# A fitted model's guesses

Calculations on P63/mmc Ta3AlC2(0001) on I4/mcm Zr2Ni(101) with ML-r2SCAN+rVV10 (remark: this method failed a lab check) yield a work of separation of 4.32 J/m².
Calculations on a Bi₂SiSe₄(10-17) slab (space group R-3m, No. 166) with ML-r2SCAN+rVV10 yield a VBM depth below vacuum of 5.05 eV.
With ML-r2SCAN, we obtain for a C₁₀H₆O₄(011) slab (space group Fdd2, No. 43) (from the bulk band edges) a VBM depth below vacuum of 6.19 eV.
With ML-RPBE, we obtain for a ZrTiO₄(001) slab (space group C2/m, No. 12) a RPBE adsorption energy of CH₃ of 1.61 eV.
Calculations on R3m InGaZnO₄(11-20) with a P6₃/m Si₃N₄(10-10) overlayer with ML-r2SCAN+rVV10 with HSE06 band edges yield a valence band offset ΔE_v (positive if lower in InGaZnO₄) of 1.24 eV.
Calculations on Cd(HF₂)₂ (space group Fddd, No. 70) with ML-r2SCAN yield a predicted VBM–CBM gap of 5.64 eV.
Calculations on K₂Rb₈SnSb₅PtAu₇ (space group P2₁/c, No. 14) with ML-r2SCAN+rVV10 yield a predicted VBM–CBM gap of 1.06 eV.
With ML-r2SCAN, we obtain for LiIrS₂ (space group R-3m, No. 166) a compression modulus of 81 GPa.
Calculations on P6₃/mmc Co(0001)/Pm-3m LiTl(100), fit 4 with ML-r2SCAN+rVV10 (remark: this method failed a lab check) yield a work of separation of 2.14 J/m².
Calculations on ZnIn₂P₂Te (space group Pmn2₁, No. 31) with ML-HSE06 yield a predicted VBM–CBM gap of 1.42 eV.
Calculations on the (11-1) surface of Pd5C3Bi (space group C2/c) with ML-r2SCAN yield a WF of 4.42 eV.
With ML-r2SCAN+rVV10, we obtain for C₁₂H₁₄S₂O₁₀U (space group P1, No. 1) a predicted VBM–CBM gap of 2.04 eV.